Estimates for ideal, clean interfaces

Compound	Functional	Remark	Interfacial work of separation [J m⁻²]
Fm-3m PtIn2(111) on I4/mmm NbPd3(001)	estimated r2SCAN+rVV10	-	2.8
Pm-3m YB6(110)/P-3m1 ZrTe2(0001) interface	estimated r2SCAN+rVV10	-	0.8
Cu3Au(111)/VC(110) (rock salt type) interface	estimated r2SCAN+rVV10	this method has passed no lab check, and failed one on pairs that react	3.4
Pm-3m MgAu(111)/Pm-3m PrCd(111) interface	estimated r2SCAN+rVV10	-	2.2
P63/mmc Tm(0001) on Ibam V6Si5(011)	estimated r2SCAN+rVV10	-	3.4
Fddd Sc2Se3(001) on Fd-3m Ge(110)	estimated r2SCAN+rVV10	-	1.1
I41/a AgTcO4(001) on R-3c Ga2O3(01-12)	estimated r2SCAN+rVV10	-	1.3
F-43m GaAs(110)/Fm-3m K2SnCl6(110) interface	estimated r2SCAN+rVV10	-	0.3
P6_3mc Ru7B3(10-10)/Fm-3m HoN(100) interface	estimated r2SCAN+rVV10	this method failed a lab check: work of separation	3
P6_3/mmc Hf(10-10)/Fm-3m Ir(111) interface	estimated r2SCAN+rVV10	-	5.7
Pm-3n Nb3Te(110)/R-3m B6As(10-11) interface	estimated r2SCAN+rVV10	this method failed a lab check: work of separation	5.2
Aea2 Si2CN4(100)/Fd-3m C(110) interface	estimated r2SCAN+rVV10	-	2.1